Output of a DFT surrogate (not simulated directly):

* monoclinic AgH6IrO6 in C2/m, monoclinic: ML-DFT-r2SCAN effective mass of a hole (m*h) 4 mₑ
* (1 0 1) orthorhombic Sb2AuAs6 surface in Immm, orthorhombic: ML-RPBE E_ads of CH3 (RPBE) 0.8 eV
* CsInH4 in I41/amd: ML-DFT-r2SCAN formation energy from the elements -0.1 eV atom⁻¹
* monolayer SnO on Al(111): ML-r²SCAN+rVV10 with HSE06 band edges (remark: this method failed a lab check) φBn 1.6 eV